Estimates, from a fitted model

# ML-estimated fundamental band gap [eV]; ML-estimated formation enthalpy per atom [eV/atom]; ML-estimated total thermal conductivity [W/(m K)]; ML-estimated point of fusion [kelvin]
Nb₂K₃AgSe₁₂ | 1.5 -0.76 0.77 910
Cs3Sb0.42Bi1.58Cl9 | 2.9 -1.61 0.297 930
orthorhombic K₂HgS₂ (Ibam, no. 72) | 2.9 -0.98 1.10 940
BaYb₀.₆Nd₀.₄GaO₄ | 3.8 -3.13 2.84 2100
CsCeS3 | 2.3 -1.78 1.25 1400
Cu0.68Ag0.21Tl0.09InTe2 | 0.9 -0.33 1.33 970
orthorhombic Sn₀.₉₃In₀.₀₇Se (Pnma, no. 62) | 0.8 -0.44 0.97 970
DyTi2BiO8 | 2.8 -2.78 2.01 1600
Cd0.7Mg0.3Se | 2.5 -0.94 2.94 1400
K₂Te₂Mo₂O₁₁ | 3.5 -1.79 1.30 970
Ba₂LaB₃O₈ | 5.9 -3.19 1.93 1600
CdSe₀.₆₆Te₀.₃₄ | 1.5 -0.65 2.98 1400
TaAgS2O7 | 3.6 -1.70 1.45 960
monoclinic RbHgSbS₀.₁Se₂.₉ (P2₁/c, no. 14) | 1.7 -0.58 0.363 770
CuFe₀.₉₇Mn₀.₀₃P₂O₇ | 1.7 -2.07 3.70 1200
TeTl₃Ag₄S₆ | 1.2 -0.19 0.316 780